Surrogate-model predictions

tetragonal SrTiO3, defect pair of a rhenium atom occupying a strontium lattice site and a strontium-site vacancy / estimated HSE06 / binding energy of the complex (n-type limit, E_F = E_c, energy cost of separating the pair) 0.02 eV
theta-Al2O3, defect pair of an iron atom occupying an aluminum lattice site and a phosphorus atom occupying an aluminum lattice site / ML-HSE06 / binding energy of the complex ((Fe_{Al}-P_{Al}) (q = -1) from Fe_{Al} (q = -1) + P_{Al} (q = 0), energy cost of separating the pair) 0.48 eV
cuprite (Cu2O), defect pair of an iron atom occupying a copper lattice site and a germanium atom occupying a copper lattice site / ML-HSE06 / binding energy of the complex ((Fe_{Cu}-Ge_{Cu}) (q = +2) from Fe_{Cu} (q = +1) + Ge_{Cu} (q = +1), energy cost of separating the pair) -0.42 eV
zinc-blende Si0.5Ge0.5 (space group #216), defect pair of a silver atom occupying a silicon lattice site and interstitial hydrogen, ordered alloy phase / surrogate HSE06 / binding energy of the complex ((Ag_{Si}-H_{i}) (q = 0) from Ag_{Si} (q = -1) + H_{i} (q = +1), energy cost of separating the pair) 1.01 eV
monoclinic ZrO2 (space group #14), defect pair of a gallium atom occupying a zirconium lattice site and an indium atom occupying a zirconium lattice site / ML-estimated HSE06 / binding energy of the complex ((Ga_{Zr}-In_{Zr}) (q = -2) from Ga_{Zr} (q = -1) + In_{Zr} (q = -1), energy cost of separating the pair) -0.02 eV
beta-Si3N4 (space group #176), defect pair of a germanium atom occupying a silicon lattice site and a zinc atom occupying a silicon lattice site / ML-estimated HSE06 / binding energy of the complex (p-type limit, E_F = E_v, energy cost of separating the pair) 0.08 eV
wurtzite GaN (space group P63mc), vacancy of N next to interstitial vanadium (V, which isn't a vacancy) / surrogate HSE06 / binding energy of the complex (p-type limit, E_F = E_v, energy cost of separating the pair) -1.7 eV
monoclinic HfO2 (space group #14), defect pair of interstitial fluorine and interstitial sodium / ML-predicted HSE06 / binding energy of the complex ((F_{i}-Na_{i}) (q = +1) from F_{i} (q = 0) + Na_{i} (q = +1), energy cost of separating the pair) 0.45 eV
alpha-SnO (space group P4/nmm), Nb on Sn's site next to W on Sn's site / ML-HSE06 / binding energy of the complex ((Nb_{Sn}-W_{Sn}) (q = +1) from Nb_{Sn} (q = +1) + W_{Sn} (q = 0), energy cost of separating the pair) 0.11 eV
4H-SiC, defect pair of a boron atom occupying a carbon lattice site and a germanium atom occupying a carbon lattice site / ML-predicted HSE06 / binding energy of the complex (neutral defects, energy cost of separating the pair) 0.64 eV
diamond cubic Si (space group #227), defect pair of a monovacancy and interstitial iron / ML-HSE06 / binding energy of the complex (n-type limit, E_F = E_c, energy cost of separating the pair) 1.92 eV
β-Ga2O3 (space group #12), defect pair of a phosphorus atom occupying an oxygen lattice site and interstitial carbon / ML-predicted HSE06 / binding energy of the complex (neutral defects, energy cost of separating the pair) 1.72 eV
C-type Sc2O3, defect pair of a magnesium atom occupying a scandium lattice site and a titanium atom occupying a scandium lattice site / estimated HSE06 / binding energy of the complex (neutral defects, energy cost of separating the pair) 3.64 eV
InGaZnO4 (space group #10), defect pair of a beryllium atom occupying an indium lattice site and an iron atom occupying an indium lattice site, ordered alloy phase / ML-HSE06 / binding energy of the complex ((Be_{In}-Fe_{In}) (q = +2) from Be_{In} (q = +1) + Fe_{In} (q = +1), energy cost of separating the pair) 0.14 eV
wurtzite AlN (space group P63mc), O on N's site next to interstitial Mn / ML-predicted HSE06 / binding energy of the complex (p-type limit, E_F = E_v, energy cost of separating the pair) -2.18 eV
zinc-blende AlAs, defect pair of a cadmium atom occupying an aluminum lattice site and an aluminum-site vacancy / estimated HSE06 / binding energy of the complex (neutral defects, energy cost of separating the pair) 0.72 eV